crystal & space group & system & method & remark & result \\
\hline
TiSi(001) (FeB structure)–Cu(001) interface & - & - & ML-r2SCAN+rVV10 & this method failed a lab check & separation work 3.08 J/m² \\
monolayer MoSSe (S side down) on NiTe2 & - & - & ML-r2SCAN+rVV10 with HSE06 band edges & this method failed a lab check & Schottky barrier to the conduction band 0.40 eV \\
Ba2Sr2GeTe2 & Amm2 & - & ML-r2SCAN+rVV10 & - & average lattice thermal conductivity κL at 300 K without isotope scattering (Boltzmann transport equation, r2SCAN) 1.74 W/(m K) \\
Fm-3m Au(110) on R-3 ZnPdF6(0001) & - & - & ML-r2SCAN+rVV10 & this method failed a lab check & ideal work of separation (W_sep) 1.18 J/m² \\
Y10Te19 & P42/n & (100) face & an ML model of the study of adsorption in HSE06+D4 (starting from r2SCAN+rVV10's structures) & - & adsorption energy of sulfur from HSE06 with the D4 dispersion correction -0.74 eV \\
CaYB7Ru7 & Pmmm & - & ML-r2SCAN+rVV10 & - & B0 239 GPa \\
CaAgHgAsSe & P1 & (01-1) face & ML-r2SCAN+rVV10 & - & E_vac − E_VBM 4.78 eV \\
I-42m Cu2ZnSiTe4(103) on R-3m NaErS2(0001) & - & - & ML-r2SCAN+rVV10 with HSE06 band edges & 4f levels left out & valence band offset Ev(Cu2ZnSiTe4) − Ev(NaErS2) 0.37 eV \\